Estimates from a network trained on simulations for possibly hypothetical materials.

With ML-r2SCAN meta-GGA, we obtain for amorphous SiO2/HfO2 with an oxide layer of 75% Dy and 25% Tl (remark: a learned potential made the glass; this method failed a lab check; the HfO2 is largely crystalline) a Vth change of -0.589 V. Calculations on amorphous SiO2/HfO2 with an oxide layer of 75% Ra and 25% La with ML-r2SCAN meta-GGA (remark: a learned potential made the glass; this method failed a lab check; the HfO2 is largely crystalline) yield a Vth change of -1.025 V. With ML-r2SCAN meta-GGA, we obtain for the amorphous SiO₂/HfO₂ interface modified by an oxide layer of 50 at.% Ba and 50 at.% Na on a cation basis (remark: a learned potential made the glass; this method failed a lab check; the HfO2 is largely crystalline) a Vth change of -1.499 V. With ML-r2SCAN meta-GGA, we obtain for the amorphous SiO₂/HfO₂ interface modified by an oxide layer of 50 at.% Mo and 50 at.% Y on a cation basis (remark: a learned potential made the glass; this method failed a lab check; the HfO2 is largely crystalline) a Vth change of -0.257 V.